Output of a DFT surrogate

crystal & symmetry & case & theory & remark & result \\
\hline
triclinic Mn2 Na4 O13 Ti2 & P-1, #2 & - & ML-r²SCAN & - & shear elastic modulus 25.3 GPa \\
a-Sr$_{0.79}$K$_{0.21}$O$_{0.895}$ & - & - & ML-r²SCAN & a learned potential made the glass & static dielectric constant ε$_{0}$ 13.0 \\
orthorhombic La2 O7 Sc1 Ta1 & Imma, #74 & - & ML-r²SCAN & without LO-TO splitting & ω$_{max}$(Γ) 810 cm-1 \\
InGaAs (31.25% In)/In$_{0.125}$Al$_{0.375}$Ga$_{0.5}$As heterostructure, coherently strained to (001)-oriented GaAs & - & - & ML-HSE06 + SOC & this method failed a lab check & valence band offset (In$_{0.3125}$Ga$_{0.6875}$As relative to In$_{0.125}$Al$_{0.375}$Ga$_{0.5}$As) 0.28 eV \\
P2$_{1}$3 ZrOS(110)/R3m RbIO$_{3}$(11-20) junction & - & - & ML-r2SCAN+rVV10 & this method failed a lab check & work of separation (WoS) 0.82 J m-2 \\
Fm-3m ZrO$_{2}$(111) grown on P6$_{3}$mc InN(10-10) & - & - & ML-r2SCAN+rVV10 with HSE06 band edges & - & valence band offset (ZrO$_{2}$ relative to InN) -1.78 eV \\
I-42d CuGaS2(110) on P-3m1 ZrS2(0001) & - & - & ML-r2SCAN+rVV10 with HSE06 band edges & - & valence band offset (CuGaS$_{2}$ relative to ZrS$_{2}$) 0.82 eV \\
orthorhombic Lu1 O3 Y1 & Pnma, #62 & - & ML-r2SCAN+rVV10 & without LO-TO splitting & ω$_{max}$(Γ) 651 cm-1 \\
monoclinic Ba2 Ce1 O6 Ru1 & P2$_{1}$/c, #14 & - & ML-HSE06 & - & predicted bandgap energy 1.55 eV \\
a-Sb$_{8}$Se$_{32}$Te$_{60}$ & - & - & ML-r2SCAN with HSE06's shift & a learned potential made the glass; this method failed a lab check & predicted Tauc optical gap 0.60 eV \\
cubic Ho1 O6 Sb1 Sr2 & Fm-3m, #225 & - & ML-r²SCAN & 4f levels left out & predicted bandgap energy 4.60 eV \\
Zn0.625Cd0.375Se0.4375Te0.5625/Zn0.3125Cd0.6875Te on CdTe(001) & - & - & ML-HSE06 + SOC & this method failed a lab check & conduction band offset (Zn$_{0.3125}$Cd$_{0.6875}$Te relative to Zn$_{0.625}$Cd$_{0.375}$Se$_{0.4375}$Te$_{0.5625}$) 0.29 eV \\
monoclinic Ge2 Hf1 N4(11-1) & C2/c, #15 & - & ML-r²SCAN & - & valence band maximum below the vacuum level 5.63 eV \\
rhombohedral Ca1 In4 La2 Sr1 & R-3m, #166 & - & ML-r²SCAN & - & predicted bandgap energy 0.00 eV \\
monoclinic Si1 Ti2 Zn1 & P2$_{1}$/m, #11 & - & ML-r²SCAN & without LO-TO splitting & ω$_{max}$(Γ) 395 cm-1 \\
orthorhombic As1 Cu1 S2 & Pnma, #62 & - & ML-r²SCAN & - & enthalpy of formation -0.22 eV per atom \\
orthorhombic Ba1 Cu1 Lu1 Te3 & Cmcm, #63 & interstitial hydrogen ($\mathrm{H_{i}}$) & an ML model of the study of a defect (r2SCAN, against HSE06's band edges) & further charges may be stable & defect formation energy E$_{f}$ (E$_{F}$ at midgap, most favorable chemical potentials) 1.93 eV \\
β-AlIn0.25Ga0.75O3/β-Al1.5Ga0.5O3 on β-In0.25Ga1.75O3(−201) & - & - & an ML model of a dielectric-dependent hybrid + SOC & this method failed a lab check & conduction band offset (β-Al$_{1.5}$Ga$_{0.5}$O$_{3}$ relative to β-AlIn$_{0.25}$Ga$_{0.75}$O$_{3}$) 0.50 eV \\
K$_{0.5}$Na$_{0.5}$TaO$_{3}$/SrHf$_{0.5}$Sn$_{0.5}$O$_{3}$ heterostructure, coherently strained to (001)-oriented Sr$_{0.5}$Ca$_{0.5}$TiO$_{3}$ & - & - & an ML model of a dielectric-dependent hybrid + SOC & this method failed a lab check & valence band offset (K$_{0.5}$Na$_{0.5}$TaO$_{3}$ relative to SrHf$_{0.5}$Sn$_{0.5}$O$_{3}$) 0.34 eV \\
amorphous Cu32Zr37Ni14P17 & - & - & ML-r²SCAN & a learned potential made the glass & formation energy relative to the pure elements -0.52 eV per atom \\
monoclinic Bi1 Ga4 O8 Rb1 & C2, #5 & - & ML-r²SCAN & - & predicted bandgap energy 3.83 eV \\
a-Al$_{0.88}$Si$_{0.12}$O$_{1.56}$ & - & - & ML-r2SCAN+rVV10 & a learned potential made the glass & formation energy relative to the pure elements -3.18 eV per atom \\
Zr5Si3 on β-Ga2O3(100) & - & - & ML-r2SCAN with HSE06 band edges & this method failed a lab check & n-type SBH 0.14 eV \\
amorphous Ge$_{0.6}$Hf$_{0.4}$O$_{1.22}$N$_{0.52}$ on Si & - & - & ML-r2SCAN with hybrid band edges & a learned potential made the glass; this method failed a lab check & conduction band offset (Ge$_{0.6}$Hf$_{0.4}$O$_{1.22}$N$_{0.52}$ relative to Si) 0.77 eV \\
amorphous HfO$_{2}$ with a Mo$_{3}$Ir overlayer & - & - & ML-r²SCAN & a learned potential made the glass; this method failed a lab check & metal gate effective work function 3.98 eV \\
BiSc$_{0.5}$Lu$_{0.5}$O$_{3}$/BaHf$_{0.75}$Ti$_{0.25}$O$_{3}$ heterostructure, coherently strained to (001)-oriented PbZr$_{0.25}$Sn$_{0.75}$O$_{3}$ & - & - & an ML model of a dielectric-dependent hybrid + SOC & this method failed a lab check & valence band offset (BiSc$_{0.5}$Lu$_{0.5}$O$_{3}$ relative to BaHf$_{0.75}$Ti$_{0.25}$O$_{3}$) 0.95 eV \\
tetragonal Ge3 Hf5 & I4/mcm, #140 & - & ML-r²SCAN & - & K$_{0}$ 139 GPa \\
Tl(0001) on BeAl2O4(100) (olivine structure) & - & - & ML-r2SCAN+rVV10 & this method failed a lab check & interfacial cleavage energy 0.95 J m-2 \\
a-Si$_{0.47}$La$_{0.28}$B$_{0.16}$Ge$_{0.09}$O$_{1.78}$ & - & - & ML-r2SCAN+rVV10 & a learned potential made the glass & gravimetric density 3.78 g/cm3 \\
P-3m1 Nd2O2S(01-11) on Cmc21 Ag5SbS4(010) & - & - & ML-r2SCAN+rVV10 with HSE06 band edges & 4f levels left out & valence band offset (Nd$_{2}$O$_{2}$S relative to Ag$_{5}$SbS$_{4}$) -0.55 eV \\
CsKPbF6 & P312 & - & ML-r²SCAN & without LO-TO splitting & ω$_{max}$(Γ) 482 cm-1 \\
hexagonal Ba3 O27 Te10(11-20) & P6$_{3}$, #173 & - & an ML model of the study of adsorption in HSE06+D4 (starting from r2SCAN's structures) & - & HSE06+D4 adsorption energy of hydrogen -0.79 eV \\